Estimated by a model fitted to DFT

{"compound": "titanium disilicide (001) (Fddd)/alumina(0001) (R-3c) interface", "method": "estimated r2SCAN+rVV10", "remark": "this method failed a lab check: work of separation", "interfacial work of separation [J/m^2]": 1.46}
{"compound": "strontium chloride (111) (Fm-3m)/indium germanate (010) (C2/m) interface", "method": "estimated r2SCAN+rVV10", "interfacial work of separation [J/m^2]": 0.9}
{"compound": "bismuth(0001) (R-3m)/ScPt3(100) (Pm-3m) interface", "method": "estimated r2SCAN+rVV10", "interfacial work of separation [J/m^2]": 2.18}
{"compound": "P42/mnm RuO2(100) on I4/mmm OsAl2(001)", "method": "estimated r2SCAN+rVV10", "remark": "this method failed a lab check: work of separation", "interfacial work of separation [J/m^2]": 2.91}
{"compound": "AlTi4N3(0001) (P63/mmc)/BiGaO3(100) (Pcca) interface", "method": "estimated r2SCAN+rVV10", "remark": "this method failed a lab check: work of separation", "interfacial work of separation [J/m^2]": 4.24}
{"compound": "gold(111) (Fm-3m)/La3TaO7(100) (Cmcm) interface", "method": "estimated r2SCAN+rVV10", "remark": "this method failed a lab check: work of separation", "interfacial work of separation [J/m^2]": 0.78}
{"compound": "Ru5Si3(100) (Pbam)/ruthenium(10-11) (P63/mmc) interface", "method": "estimated r2SCAN+rVV10", "interfacial work of separation [J/m^2]": 5.2}
{"compound": "aluminum(111) (Fm-3m)/Cu2MgSiS4(010) (Pmn21) interface", "method": "estimated r2SCAN+rVV10", "remark": "this method failed a lab check: work of separation", "interfacial work of separation [J/m^2]": 0.72}
{"compound": "magnesium(0001) on rutile-structured germanium dioxide (110)", "method": "estimated r2SCAN+rVV10", "remark": "this method failed a lab check: a work of adhesion's change between two substrates", "interfacial work of separation [J/m^2]": 1.74}
{"compound": "Ta2Se(001) (P4/nmm)/lanthanum dihydride (111) (Fm-3m) interface", "method": "estimated r2SCAN+rVV10", "interfacial work of separation [J/m^2]": 1.15}
{"compound": "Fm-3m HoTe(100) on Pnma NiSi(111)", "method": "estimated r2SCAN+rVV10", "interfacial work of separation [J/m^2]": 2.01}
{"compound": "Rh(111) on YAlO3(010) (orthorhombic perovskite structure)", "method": "estimated r2SCAN+rVV10", "remark": "this method failed a lab check: a work of adhesion's change between two substrates", "interfacial work of separation [J/m^2]": 2.26}